Ti2Ba3O7 (Fmm2), (010) surface plane by ML-r2SCAN meta-GGA => ionization potential (IP) 3.23 eV
Rb4TeSeBr4Cl4 (Cmcm), (100) surface by ML-r2SCAN+rVV10 => ionization potential (IP) 5.83 eV
Al2MgSe4 (Amm2), (010) surface plane by ML-r2SCAN+rVV10 => ionization potential (IP) 5.65 eV
K2TiO6Te (P213), (110) surface plane by ML-r2SCAN meta-GGA => ionization potential (IP) 5.79 eV
AlPO4 (aluminium phosphate) (C2221), (001) surface plane by ML-r2SCAN meta-GGA => ionization potential (IP) 7.99 eV
CdSrCs2At6 (P-3m1), (10-10) surface plane by ML-r2SCAN+rVV10 => ionization potential (IP) 5.35 eV
AlIr(OH)6 (P21), (10-1) surface by ML-DFT (PBEsol) => ionization potential (IP) 4.48 eV
CrSrTeO6 (P312), (0001) surface plane by ML-r2SCAN meta-GGA => ionization potential (IP) 3.40 eV
Ba4Te2SeS (P2/m), (20-1) surface plane by ML-r2SCAN meta-GGA => ionization potential (IP) 4.46 eV
BeSbAs (P41212), (001) surface plane by ML-r2SCAN meta-GGA => ionization potential (IP) 5.04 eV
SnZnGeO5 (P21/m), (20-1) surface plane by ML-r2SCAN meta-GGA => ionization potential (IP) 7.42 eV
PtDy6Cl10 (P-1), (010) surface plane by ML-r2SCAN+rVV10 (remark: 4f levels left out) => ionization potential (IP) 3.96 eV
Sr2GeI2 (P21/m), (001) surface by ML-r2SCAN+rVV10 => ionization potential (IP) 3.48 eV
InCoLaO5 (C2/c), (111) surface plane by ML-r2SCAN+U+rVV10 => ionization potential (IP) 5.94 eV
GaP (gallium(III) phosphide) (P3m1), (11-20) surface plane by ML-r2SCAN meta-GGA => ionization potential (IP) 5.53 eV
calcium scandium germanate garnet, (211) surface plane by ML-r2SCAN meta-GGA => ionization potential (IP) 5.67 eV
GeAs2O7 (P1), (011) surface plane by ML-r2SCAN+rVV10 => ionization potential (IP) 8.83 eV
PtHgAg2S4 (Pna21), (210) surface plane by ML-r2SCAN meta-GGA => ionization potential (IP) 5.59 eV
Sn8Cr8Ag7NaS32 (Fmm2), (131) surface plane by ML-r2SCAN meta-GGA => ionization potential (IP) 5.52 eV
Sb2S7Se2 (P42/ncm), (100) surface plane by ML-r2SCAN meta-GGA => ionization potential (IP) 5.77 eV
GaPbF7 (P21), (101) surface plane by ML-r2SCAN meta-GGA => ionization potential (IP) 9.81 eV
ZnCN2 (zinc cyanamide) (I-42d), (110) surface plane by ML-r2SCAN+rVV10 => ionization potential (IP) 6.39 eV
BeKAs (P-6m2), (0001) surface plane by ML-r2SCAN+rVV10 => ionization potential (IP) 1.21 eV
TlScZr2Se6 (P-31m), (10-10) surface by ML-r2SCAN+rVV10 => ionization potential (IP) 5.69 eV
Sc2Mg7O18H16 (C2/m), (001) surface plane by ML-r2SCAN meta-GGA => ionization potential (IP) 4.51 eV
MgNa4Si2Se6 (C2), (100) surface plane by ML-r2SCAN meta-GGA => ionization potential (IP) 5.00 eV
CoPa2O6 (C2/c), (201) surface by ML-r2SCAN+U+rVV10 => ionization potential (IP) 6.25 eV
Zn4MgS5 (I-4), (120) surface plane by ML-r2SCAN meta-GGA => ionization potential (IP) 6.41 eV
MoSn3O6 (P6322), (11-20) surface plane by ML-r2SCAN+rVV10 => ionization potential (IP) 5.26 eV
Ga6Ba4O12S (I-43m), (110) surface plane by ML-r2SCAN meta-GGA => ionization potential (IP) 4.24 eV
YAsSe3 (Pnma), (001) surface plane by ML-r2SCAN+D4 => ionization potential (IP) 5.69 eV
Al4Si6Ge2C11 (I4/m), (231) surface plane by ML-DFT (PBEsol) => ionization potential (IP) 4.80 eV